Approximate values from a learned model for real and hypothetical materials

Formula	Symmetry	Method	Result
Ga2 Hf2 N1	P-1, #2	ML-DFT-r2SCAN	predicted energy gap 0.00 eV
rhombohedral MgPSe<sub>3</sub> (0001) grown on hexagonal tungsten diselenide (0001)	-	ML-r2SCAN+rVV10 with HSE06 band edges	ΔE<sub>v</sub> (MgPSe<sub>3</sub> relative to WSe<sub>2</sub>) -1.57 eV